Predictions of a model fitted to DFT (not first-principles results):

compound & space group & theory & estimated energy gap [eV] \\
\hline
Al$_{4}$As$_{6}$GaGeSc & C2/c, #15 & ML-HSE06 & 0.8 \\
Cs2SnSe3 & C2/m & ML-HSE06 & 2.7 \\
CrO$_{10}$P$_{3}$ & P$\bar{4}$m2, #115 & ML-HSE06 & 1.5 \\
iron gold fluoride (FeAu$_{2}$F$_{8}$) & P2$_{1}$/c, #14 & ML-HSE06 & 2.2 \\
radium molybdenum oxide (Ra$_{2}$MoO$_{4}$) & Pnma, #62 & ML-G0W0 with spin-orbit coupling & 1.9 \\
sodium lanthanum actinium telluride (Na$_{2}$LaAcTe$_{4}$) & P2/m, #10 & ML-HSE06 & 2.1 \\
Sr3La21Sn4Sb20 & C2 & ML-HSE06 & 0.0 \\
HfSi2N4 & R-3m & ML-HSE06 & 2.7 \\
lead hafnium titanium oxide (Pb$_{5}$HfTi$_{4}$O$_{15}$) & Cmm2, #35 & ML-GW (G₀W₀@r²SCAN) & 3.6 \\
Li$_{5}$Nb$_{8}$Ra$_{4}$Sr$_{6}$Te$_{12}$ & I$\bar{4}$, #82 & ML-HSE06 & 0.0 \\
Ag$_{6}$Ba$_{9}$Ca$_{2}$O$_{15}$Sr$_{3}$ & P4/nmm, #129 & ML-HSE06 & 0.0 \\
Ba$_{2}$Gd$_{2}$Hf$_{7}$O$_{25}$W$_{2}$ & R$\bar{3}$, #148 & ML-DD-r²SCANH with spin-orbit coupling & 5.3 \\
Pd9Au2Zn & P4/mmm & ML-HSE06 & 0.0 \\
chalcopyrite-type LiN$_{2}$P & - & ML-HSE06 & 5.3 \\
EuGa$_{2}$GeSi & P$\bar{3}$m1, #164 & ML-HSE06 & 0.0 \\
calcium cadmium hydride (Ca$_{2}$CdH$_{6}$) & P4$_{2}$/mnm, #136 & ML-HSEsol & 3.0 \\